None of the values below was calculated or measured; each is a machine-learned estimate of what the named method would yield. Some random noise has been added.

If you need the defect-defect binding energy for one Pd atom in an interstitial position with the Au interstitial as its nearest neighbour in SiGe, ordered as zinc blende (the real alloy is random) (remark: all defects neutral), ML-HSE06 gives 1.2 eV.
We consider In at a site normally held by Si next to an interstitial Sc atom in Si (Fd-3m), for which the ML-HSE06 pair dissociation energy (energy needed to split the neutral pair into isolated neutral defects) is 1.47 eV.
With exchange and correlation described by ML-HSE06, the trap binding energy (last interstitial only, all species neutral, positive if trapped) for Na at an interstitial site bound to a vacancy decorated with one N on adjacent substitutional sites in germanium is 2.6 eV.
Using ML-HSE06, we find that the incremental binding energy (separate cluster and interstitial minus the combined complex, all neutral) for Pd at an interstitial site held at the dopant-decorated vacancy InV in germanium is 2.7 eV.
Our ML-HSE06 estimate of the neutral-interstitial binding energy for the complex formed when vanadium at an interstitial site joins a monovacancy with two Si substituted in its first shell in germanium is 4.1 eV.
The ML-HSE06 value of the defect-defect binding energy for Ge at a site normally held by Si in the first coordination shell of the Cl_Si substitutional defect in Si (remark: all defects neutral) is about 0.4 eV.
